# Estimates from a network trained on simulations for possibly hypothetical materials

Immm Sr2PdO3(001) on P-3m1 MgI2(0001) by ML-r²SCAN+rVV10 (remark: this method failed a lab check) → work of separation 0.3 J/m²
Cs2SrGeO4 (I-4) by ML-DFT-r2SCAN → electronic permittivity 3.0
In0.625Al0.375As0.5625Sb0.4375/In0.875Al0.125As0.5Sb0.5 on GaSb(001) by ML-HSE06 with spin–orbit coupling (remark: this method failed a lab check) → hole barrier from the first layer into the second -0.2 eV
Ba4CeTiO8 (Ccce) by ML-DFT-r2SCAN → formation energy -3.3 eV per atom
a-Ge₂₇Sb₂₈Se₄₅ by ML-r²SCAN+rVV10 (remark: a learned potential made the glass) → Young's modulus 26 GPa
YPb₂ on top of Si (110), with Cl segregated at the interface by ML-r²SCAN with HSE06 band edges (remark: this method failed a lab check) → electron barrier 0.5 eV
AcRb₃O₃ (Imma, orthorhombic) by ML-DFT-r2SCAN → mean lattice thermal conductivity with one isotope of each element at 300 K by the Boltzmann equation in r2SCAN 1.4 W/(m K)
As₂S₃ (P1̄, triclinic), H interstitial by ML-DFT-HSE06 (remark: further charges may be stable) → transition level above valence band (0/-1) 1.6 eV
PbCd₁₄Se₁₆ (Cm, monoclinic) by ML-DFT-HSE06 → estimated band gap 0.9 eV
Ga (010)/α-In₂Se₃ monolayer (octahedral In down) junction by ML-r²SCAN+rVV10 with HSE06 band edges (remark: this method failed a lab check) → electron barrier -0.3 eV
Nd₁₀Se₁₉ (P4₂/n, tetragonal), Cl-for-Se substitution by ML-DFT-HSE06 (remark: further charges may be stable; 4f levels left out) → transition level above valence band (+1/0) 0.9 eV
C14H18N3OP (Cmc21) by ML-DFT-r2SCAN → mean electron effective mass 5 electron masses
La₂C₂O₇ (P1, triclinic), neutral C vacancy defect, C-rich by ML-DFT-r2SCAN → formation energy 6.3 eV
(211) NiNb₃ surface (Pm3̄n, cubic) by ML-DFT-r2SCAN → surface energy 2.4 J/m²
AgCuSc₄Te₆ (P3̄m1, trigonal) by ML-DFT-r2SCAN → formation energy -1.1 eV per atom
ordered In₀.₇₅Ga₀.₂₅As (P4̄3m, cubic), H interstitial by ML-DFT-HSE06 (remark: further charges may be stable) → transition level above valence band (+1/0) 0.6 eV
BiCa/a-Al₂O₃ interface by ML-DFT-r2SCAN (remark: a learned potential made the glass; this method failed a lab check) → effective work function 3.5 eV
Fe₆₁Hf₂₂Zr₁₇ amorphous alloy by ML-DFT-r2SCAN (remark: a learned potential made the glass) → density 9.4 g/cm³
amorphous Ta64Fe36 oxide by ML-r²SCAN+rVV10 (remark: a learned potential made the glass) → density 7.1 g/cm³
amorphous Ag33Se67 by ML-DFT-r2SCAN (remark: a learned potential made the glass) → static dielectric constant 21
amorphous Y44Hf37Zr19 oxide by ML-r²SCAN+rVV10 (remark: a learned potential made the glass) → Young's modulus 131 GPa
amorphous Ti49Hf47Ge4 oxide by ML-r²SCAN+rVV10 (remark: a learned potential made the glass) → Young's modulus 132 GPa
WNi₄ on top of ZnSe (001) by ML-r²SCAN with HSE06 band edges (remark: this method failed a lab check) → electron barrier 1.4 eV
Sn₂ZnHf₆ (P6̄2m, hexagonal) by ML-DFT-r2SCAN → bulk modulus 122 GPa